Machine-learning estimates for real and hypothetical materials

ThLaPd in I41md; ML-PBEsol + SOC; electrical resistivity at 300 K: 88 μΩ·cm
Ba8Li2Te3S3 in R-3m; ML-r2SCAN; electrical resistivity at 300 K: 83 μΩ·cm
Hf2Pt3Sc4SiTi6 in No. 123; ML-r2SCAN; electrical resistivity at 300 K: 89 μΩ·cm
Mg3ScMnCo9Rh2 in P4/mmm; ML-r2SCAN; electrical resistivity at 300 K: 20.4 μΩ·cm